Estimates from a network trained on simulations (not first-principles results)

RaNb₂O₆ [C2] was studied in ML-r2SCANh, where its high-frequency dielectric constant equals 4.46.

Within ML-r2SCAN, RbMgBe₃F₉ [P1̄] is found to have a high-frequency dielectric constant of 1.86.

Within ML-r2SCAN, NbSb₃O₁₀ [P1̄] is found to have a high-frequency dielectric constant of 4.51.

Within ML-HSE06, HgCd₂O₂Cl₂ [C2/m] is found to have a high-frequency dielectric constant of 3.86.

Within ML-r2SCAN, Al₄SnO₈ [C2/m] is found to have a high-frequency dielectric constant of 3.04.

Within ML-r2SCAN+U and HSE06, CoSi(BO₃)₂ [R3̄] is found to have a high-frequency dielectric constant of 3.23.

Be₃SiO₅ [P1̄] was studied in ML-HSE06, where its high-frequency dielectric constant equals 2.73.

Within ML-PBEsol+U, Al₂CrO₅ [Cmcm] is found to have a high-frequency dielectric constant of 5.21.